# Values estimated by a neural network for materials that may not exist

1. As(011̄2)–monolayer GaSe interface: ML-r²SCAN+rVV10 unrelaxed work of separation 0.30 J/m²
2. Cd(0001)–monolayer Bi₂Te₃ interface: ML-r²SCAN+rVV10 unrelaxed work of separation 0.47 J/m²
3. NiSi₂(111)–monolayer MoSe₂ interface: ML-r²SCAN+rVV10 unrelaxed work of separation 0.39 J/m²
4. Ru(101̄0)–monolayer GaS interface: ML-r²SCAN+rVV10 unrelaxed work of separation 1.39 J/m²